Estimated by a model fitted to DFT

According to ML-estimated HSE06, the 1NN complex of K at an interstitial site with a single Te atom replacing Ge in Ge-I (remark: shallow levels aren't counted) has a ε(+3/+1) − E_V of 0.47 eV.
According to ML-HSE06, the As_Al-Mg_Al complex in θ-Al2O3 has a binding energy associated with As_Al(+2) + Mg_Al(-1) → As_Al–Mg_Al(+1) of 1.1 eV.
At the estimated HSE06 level, substitutional Ga on the Si site and the Co interstitial on neighbouring sites in 4H-SiC (P63mc) shows a stabilization energy of the pair in Ga_Si(-1) + Co_i(0) → Ga_Si–Co_i(-1) of 0.25 eV.
At the ML-predicted HSE06 level, P replacing an Al atom next to an extra, interstitial K atom in wurtzite AlN shows a binding energy (positive if they attract) (P_Al(-2) + K_i(+1) → P_Al–K_i(-1)) of 2.2 eV.
According to ML-estimated r2SCAN, Au migration by the interstitial mechanism in ZrO2 (P42/nmc) (tetragonal, charge +1) has a migration barrier of 1.5 eV.
According to estimated HSE06, Cl on S's site next to Ge on Mo's site in 2H-MoS2 (P63/mmc) has a complex binding energy for total charge -1 of 1.38 eV.
At the ML-predicted r2SCAN level, Mn on interstitial sites in the +1 charge state in InGaZnO4 (ordered crystalline) shows a migration energy of 0.52 eV.
At the ML-estimated HSE06 level, Na replacing a B atom paired with a Fe interstitial in h-BN (remark: shallow levels aren't counted) shows a transition level above valence band (+1/0) of 1.77 eV.
According to surrogate HSE06, O occupying one N site as a nearest neighbour of a single In atom replacing Si in β-Si3N4 has a binding energy associated with In_Si(-1) + O_N(+1) → In_Si–O_N(0) of 1.43 eV.
At the ML-predicted HSE06 level, the first-neighbour pair formed by substitutional C on the Ga site and substitutional Nb on the Ga site in wurtzite GaN shows a binding energy (positive if they attract) (between neutral defects) of 1.01 eV.
At the ML-HSE06 level, F on S's site next to interstitial Zn in zinc-blende ZnS (F-43m) shows a binding energy of the pair in charge state +1 of 1.73 eV.
According to ML-predicted HSE06, interstitial Ni atoms in the +1 charge state in rutile TiO2 has a kinetic barrier to long-range diffusion of 0.48 eV.
At the surrogate HSE06 level, a Nb_Ga substitution beside arsenic at an indium site in CuAu-I ordered InGaAs2 (P-4m2) (an ordered alloy) shows a binding energy (positive if they attract) (between neutral defects) of 0.45 eV.
According to ML-estimated HSE06, S occupying one Se site in the first coordination shell of substitutional Ti on the Zn site in zinc-blende ZnSe has a binding energy for E_F pinned at the valence band's top of 0.01 eV.
At the ML-predicted HSE06 level, interstitial H beside a Bi atom occupying a C site in cubic diamond (C) shows a pair binding energy (Bi_C(-1) + H_i(0) → Bi_C–H_i(-1)) of 0.9 eV.
According to ML-HSE06, Be at an interstitial site and Ca at a site normally held by Hf on neighbouring sites in m-HfO2 (remark: shallow levels aren't counted) has an energy of the 0/-2 transition above the valence band top of 4.9 eV.